Properties predicted by machine learning.

[ML-HSE06 + SOC] InAs/In0.0625Ga0.9375P0.25Sb0.75 on InAs(110) (remark: this method failed a lab check): valence band lineup (InAs measured from In0.0625Ga0.9375P0.25Sb0.75) = -0.52 eV
[ML-r2SCAN] triclinic Sn2Cu3In2Li3S5 (space group P-1, no. 2): valence-band hole effective mass = 0.52 m_0
[ML-r2SCAN] rhombohedral ZnRh3Sm2 (space group R-3m, no. 166): incompressibility = 137 GPa
[ML-r2SCAN] monoclinic Ti3HfN (space group Pm, no. 6), V_N×, N-rich: E_f = 4.57 eV